Rough figures, taken from calculations and perturbed at random.

What does approximate r²SCAN+rVV10 with HSE06 band edges give for the conduction band offset (MoSi2N4 relative to GeSe) of 1L-MoSi2N4/1L-germanium selenide? 0.09 eV.
In this work, the charge-state transition level (-1/-3) referenced to the VBM for a nearest-neighbor V_Zn–Na_Zn pair in zinc-blende ZnS (F-43m, cubic) (remark: Na_Zn–v_Zn can rearrange into a lower defect) at the approximate HSE06 level is 2.0 eV.
As for a nearest-neighbor Ti_Hf–N_O pair in baddeleyite-type hafnium oxide, the association energy for neutral defects (energy cost of separating the pair) with approximate HSE06 comes out at 0.4 eV.
The approximate r²SCAN solute partitioning energy from silicon into Si0.5Ge0.5 for an interfacial Mg_Ge or Mg_Si defect in the Si0.5Ge0.5/Si(001) heterostructure (areal density 1.69 × 10¹⁴ cm⁻²) (remark: the alloy is an ordered stand-in) is -0.48 eV.
Note on a nearest-neighbor H_i–C_Si pair in alpha-quartz silica: metastable charge-state transition level (+1/0) under the CBM with approximate HSE06 is about 3.1 eV.
Our approximate r²SCAN estimate of the unrelaxed W_sep for crystalline Mo3Au in contact with a-ZrO2, with 4.5 O/nm² at the interface (remark: a learned potential made the glass) is 3.0 J/m^2.
If you need the impurity segregation energy (interface minus bulk In0.5Ga0.5P) for Mg in place of Al, Ga or In at the interface of In0.5Al0.5P on In0.5Ga0.5P(001) (0.78×10¹⁴ per cm²), approximate r²SCAN gives about 0.1 eV.
Property: Schottky barrier to the valence band; system: the cobalt disilicide/silicon(111) interface, with Te segregated at the interface (remark: this method failed its lab check); approximate r²SCAN with HSE06 band edges value: about 0.83 eV.
The short answer is that the approximate r²SCAN lowest energy found at a separation of 5.91 Å relative to the nearest-neighbor pair (charge state 0) for Be on In's site next to Sn on In's site in zinc-blende InP (F-43m) is 0.0 eV.
